Crystal; Space group; System; Theory; Ionization potential [eV]
monoclinic gallium(III) selenide(001) surface; #14; -; ML-r2SCAN+rVV10; 6.00
orthorhombic lead formate(310) surface; #19; -; ML-r2SCAN+rVV10; 6.32
HfAs2S7; P21/c; (100) surface; ML-r²SCAN; 6.49
Ca2BeN2; P21/m; (012) surface; ML-r²SCAN; 2.98
tetragonal TaHfScO6(100) surface; #102; -; ML-r²SCAN; 7.86
rhombohedral LuTlSe2(0001) surface; #166; -; ML-r²SCAN; 4.03
rhombohedral SrK4F6(11-20) surface; #167; -; ML-r2SCAN+rVV10; 6.65
monoclinic Al2Be2Mg2Te7(100) surface; #5; -; ML-r2SCAN+rVV10; 5.64